Output of a DFT surrogate for real and hypothetical materials (not first-principles results)

When Hf5Sc3N (P63/mcm) is calculated with ML-DFT-r2SCAN, the absorptive part ε_2 of the interband dielectric function averaged from 800 to 2500 nm is 34.
We ran ML-DFT-r2SCAN on La2Co4CuSn3 (P-4m2) and found that its absorptive part ε_2 of the interband dielectric function averaged from 800 to 2500 nm is 33.
We ran ML-DFT-r2SCAN on ZrCr3N (Pm-3m) and found that its absorptive part ε_2 of the interband dielectric function averaged from 800 to 2500 nm is 27.
We ran ML-DFT-r2SCAN on Cu4Ir3Pd4RhAu12 (Cmc21) and found that its absorptive part ε_2 of the interband dielectric function averaged from 800 to 2500 nm is 57.